Approximate values from a learned model for real and hypothetical materials (not calculations):

| Compound | Symmetry | Theory | Result |
|---|---|---|---|
| Mg2PdZnGa | P21/m | ML-r2SCAN | Drude plasma energy (maximum over directions) 6.19 eV |
| PbMg(SO3)2 | Cmc21 | ML-r²SCAN+U | ⟨ωph⟩ 419 cm^-1 |